Wherever a method is named below, the value is a machine-learned estimate of what it would give, not a calculation or measurement. Some random noise has been added.

If ML-predicted DFT-r2SCAN is used for an interstitial Ni atom at the interface of SiGe(110) with an overlayer of WSi₂ (remark: an idealized interface), the resulting segregation energy (final minus initial energy as the dopant leaves the semiconductor interior for the best interface site) is -1.41 eV.
For a system consisting of a film of Al(001) on Ga₂O₃(010) (β-gallia structure) with 4.4 atoms/nm² of F at the interface (remark: not checked against measurements), the ML-predicted DFT-r2SCAN impurity-modified work of separation is about 2.0 J/m².
Question: For the Y(0001)/HfO₂(210) (polar orthorhombic hafnia structure) interface after the addition of Cl at 1.30 monolayer coverage (remark: this method failed a lab check: a work of adhesion's change between two substrates), what is the relaxed work of separation in ML-predicted r2SCAN+rVV10? Answer: about 1.7 J/m².
For the selenium–sulfur complex (Se(O)–S(O)) in MgO (Fm-3m), we find the ML-predicted DFT-HSE06 binding energy (positive if they attract) (between neutral defects) to be 0.0 eV.
The short answer is that the ML-predicted DFT-r2SCAN dopant segregation energy for PdGa₅ on Si(110) with As at a site normally held by Si at the interface (remark: an idealized interface) is -1.2 eV.
[ML-predicted r2SCAN+rVV10] The relaxed work of separation (impurity left on the energetically preferred surface) for Nb(110) on LaOCl(001) (matlockite structure) with Cr at a coverage of 0.89 ML where the two meet (remark: this method failed a lab check: a work of adhesion's change between two substrates) is 1.1 J/m².
Here the interfacial work of separation (both surfaces relaxed, impurity retained by the one that binds it more strongly) for the Bi(0001)/MgO(001) (rock salt structure) junction incorporating 4.7e14 C atoms per square centimetre (remark: not checked against measurements) is given by ML-predicted DFT-r2SCAN as 0.3 J/m².
The ML-predicted DFT-r2SCAN prediction for the film-substrate work of separation (including relaxation, with the impurity remaining on the surface where it is more stable) of Rh(111) on PtSi(011) (MnP structure) with a sheet density of 1.4e15 B atoms per cm² where the two meet (remark: not checked against measurements) is about 2.0 J/m².
The Eb (neutral defects, positive if bound) for Br substituting for Ge neighboring Al substituting for Si (Br_Ge–Al_Si) in zinc-blende Si₀.₅Ge₀.₅ (F4̄3m, an ordered alloy), according to ML-predicted DFT-HSE06, is 1.56 eV.
The ML-predicted DFT-HSE06 value of the total binding energy (neutral cluster relative to all its separate neutral parts, positive if bound) for a dopant-vacancy complex of composition SiS2V in Ge is about 4.6 eV.
